1. CdIn4P4S [R3m], Ga on In's site: ML-r²SCAN+rVV10 with HSE06 band edges (remark: further charges may be stable) E(+/0) - E_VBM 0.0 eV
2. Sb2Te2Se(0001) (R-3m) deposited on KLaTe2(10-14) (R-3m): ML-r²SCAN+rVV10 with HSE06 band edges ΔE_v (Sb2Te2Se relative to KLaTe2) 0.1 eV